Machine-learning estimates, not calculations

[ML-predicted HSE] h-boron nitride (space group P63/mmc, no. 194), Na–Ba defect pair (Na_i–Ba_B) (remark: shallow levels aren't counted): donor ionization energy (+/0) = 4.14 eV
[estimated HSE] hexagonal La2O3 (space group P-3m1), C on La's site next to Sc on La's site (remark: shallow levels aren't counted): charge-state transition level (+/3-) under the CBM = 1.26 eV
[ML-HSE] zinc-blende cadmium telluride, H–Fe defect pair (H_i–Fe_i) (remark: shallow levels aren't counted): charge-state transition level (2+/+) under the CBM = 1.11 eV
[ML-HSE] 4H-silicon carbide, vacancy–Y defect pair (V_C–Y_C) (remark: shallow levels aren't counted): charge-state transition level (3+/2+) under the CBM = 2.6 eV
[surrogate HSE] zircon-type ZrSiO4, Zn–S defect pair (Zn_Zr–S_O) (remark: shallow levels aren't counted): charge-state transition level (2+/0) under the CBM = 4.74 eV
[surrogate HSE] monoclinic ZrO2 (space group P21/c), Y on Zr's site next to interstitial K (remark: shallow levels aren't counted): donor ionization energy (+/0) = 4.86 eV
[surrogate HSE] beta-Ga2O3 (space group C2/m), C on O's site next to N on O's site (remark: shallow levels aren't counted): charge-state transition level (3+/+) under the CBM = 1.55 eV
[surrogate HSE] InGaZnO4 (space group P2/m), As on O's site next to Ta on Zn's site, an ordered alloy (remark: shallow levels aren't counted): charge-state transition level (8+/6+) under the CBM = 2.67 eV
[ML-predicted HSE] diamond cubic silicon (space group Fd-3m, no. 227), Bi–Ag defect pair (Bi_Si–Ag_Si) (remark: shallow levels aren't counted): donor ionization energy (+/0) = 0.81 eV
[ML-HSE] bixbyite In2O3 (space group Ia-3), C on O's site next to a vacancy of In (remark: shallow levels aren't counted): charge-state transition level (5+/3+) under the CBM = 1.28 eV
[ML-estimated HSE] rutile SnO2 (space group P42/mnm), Ti on Sn's site next to interstitial Cl (remark: shallow levels aren't counted): charge-state transition level (2+/+) under the CBM = 2.46 eV
[estimated HSE] monoclinic HZO (HfZrO4) (space group Pc, no. 7), Y–P defect pair (Y_Zr–P_Hf), ordered arrangement of the alloy atoms (remark: shallow levels aren't counted): charge-state transition level (0/2-) under the CBM = 1.13 eV
[ML-predicted HSE] wurtzite gallium nitride, Ni–F defect pair (Ni_i–F_i) (remark: shallow levels aren't counted): donor ionization energy (+/0) = 1.9 eV
[ML-predicted HSE] monoclinic hafnia, O–In defect pair (O_i–In_Hf) (remark: shallow levels aren't counted): charge-state transition level (-/3-) under the CBM = 2.99 eV
[surrogate HSE] molybdenite (molybdenum disulphide) (space group P63/mmc, no. 194), Nb–Li defect pair (Nb_Mo–Li_Mo) (remark: shallow levels aren't counted): charge-state transition level (0/-) under the CBM = 1.24 eV
[estimated HSE] alpha-aluminum oxide, vacancy–Sn defect pair (V_Al–Sn_Al) (remark: shallow levels aren't counted): charge-state transition level (-/2-) under the CBM = 6.51 eV
[estimated HSE] bixbyite scandia, vacancy–Hf defect pair (V_O–Hf_Sc) (remark: shallow levels aren't counted): charge-state transition level (0/-) under the CBM = 0.53 eV
[ML-HSE] low quartz (silica), Cr–Lu defect pair (Cr_i–Lu_Si) (remark: shallow levels aren't counted): charge-state transition level (2+/+) under the CBM = 7.73 eV
[estimated HSE] antiferrodistortive STO, Y–Be defect pair (Y_Ti–Be_Sr) (remark: shallow levels aren't counted): charge-state transition level (0/-) under the CBM = 2.82 eV
[ML-predicted HSE] sinoite (disilicon dinitride oxide), vacancy–Zn defect pair (V_Si–Zn_Si) (remark: shallow levels aren't counted): charge-state transition level (4-/5-) under the CBM = 2.12 eV